# Output of a DFT surrogate for possibly hypothetical materials (not simulated directly)

Formula  Space group  Case  Functional  Result
Cu alloyed with Ge (T = 450 K)  -  -  ML-r2SCAN  grain boundary segregation free energy -0.4 eV
Cd₂Na₁₄O₉  P3̄  -  ML-r2SCAN  effective mass of a hole (m*h) 17 m_e
Al alloyed with F (T = 700 K)  -  -  ML-r2SCAN  grain boundary segregation free energy -0.7 eV
AuMg₂Sr  Cmcm  (001) face  ML-r2SCAN  surface energy σ 0.8 J m-2